According to ML-DD-RSH-CAM, a F monovacancy (VF) in rhombohedral SrSnF$_6$ (space group R$\bar{3}$, #148) (remark: further charges may be stable) has an E(0/−) - E$_{VBM}$ of 9.34 eV.

According to ML-HSE06 hybrid DFT, a native Sb interstitial (Sb$_{\mathrm{i}}$) in cubic ScNiSb (space group F$\bar{4}$3m, #216) (remark: further charges may be stable) has an E(0/−) - E$_{VBM}$ of 0.25 eV.

According to ML-HSE06 hybrid DFT, Mg incorporated on the Ga sublattice (MgGa) in tetragonal GaAlSb$_2$ (space group P$\bar{4}$m2, #115) (remark: further charges may be stable) has an E(0/−) - E$_{VBM}$ of 0.01 eV.

At the ML-r2SCAN+rVV10 with HSE06 band edges level, Fe incorporated on the vanadium sublattice (Fe$_{\mathrm{V}}$) in cubic Cu$_3$VTe$_4$ (space group P$\bar{4}$3m, #215) (remark: further charges may be stable) shows an E(0/−) - E$_{VBM}$ of 0.47 eV.

According to ML-r2SCAN with HSE06 band edges, a Tl monovacancy (VTl) in monoclinic Tl$_3$BiO$_3$ (space group P2$_1$/m, #11) (remark: further charges may be stable) has an E(0/−) - E$_{VBM}$ of 0.14 eV.

At the ML-HSE06 hybrid DFT level, a Se monovacancy (VSe) in triclinic MgSi$_2$Se$_5$ (space group P$\bar{1}$, #2) (remark: further charges may be stable) shows an E(0/−) - E$_{VBM}$ of 2.42 eV.

According to ML-HSE06 hybrid DFT, Li incorporated on the Mg sublattice (LiMg) in tetragonal MgZrN$_2$ (space group I4$_1$/amd, #141) (remark: further charges may be stable) has an E(0/−) - E$_{VBM}$ of 0.00 eV.

At the ML-DD-RSH-CAM level, Co incorporated on the Nb sublattice (CoNb) in orthorhombic AgNb$_3$O$_8$ (space group Ibam, #72) (remark: further charges may be stable) shows an E(0/−) - E$_{VBM}$ of 0.44 eV.

According to ML-HSE06 hybrid DFT, Fe on Ge's site in Ca4GeN4 (space group P21/c) (remark: further charges may be stable) has an E(0/−) - E$_{VBM}$ of 1.40 eV.

At the ML-r2SCAN+rVV10 with HSE06 band edges level, N incorporated on the Te sublattice (NTe) in cubic MgTe$_2$ (space group Pa$\bar{3}$, #205) (remark: further charges may be stable) shows an E(0/−) - E$_{VBM}$ of 0.05 eV.

According to ML-HSE06 hybrid DFT, C incorporated on the O sublattice (CO) in laurionite-type Ba(OH)I (remark: further charges may be stable) has an E(0/−) - E$_{VBM}$ of 3.81 eV.

According to ML-HSE06 hybrid DFT, a native B interstitial (B$_{\mathrm{i}}$) in rhombohedral Sr$_3$(BO$_3$)$_2$ (space group R$\bar{3}$c, #167) (remark: further charges may be stable) has an E(0/−) - E$_{VBM}$ of 4.94 eV.

At the ML-HSE06 hybrid DFT level, Br on S's site in Ag2Ga2SeS3 (space group C2) (remark: further charges may be stable) shows an E(0/−) - E$_{VBM}$ of 2.04 eV.

According to ML-HSE06 hybrid DFT, Pt on Si's site in CaBiSiS4 (space group P4/nnc) (remark: further charges may be stable) has an E(0/−) - E$_{VBM}$ of 1.41 eV.

At the ML-r2SCAN with HSE06 band edges level, N incorporated on the O sublattice (NO) in triclinic La$_2$Si$_2$O$_7$ (space group P$\bar{1}$, #2) (remark: further charges may be stable) shows an E(0/−) - E$_{VBM}$ of 2.17 eV.

At the ML-HSE06 hybrid DFT level, Se vacancy in Sn4Se3S (space group P-1) (remark: further charges may be stable) shows an E(0/−) - E$_{VBM}$ of 0.85 eV.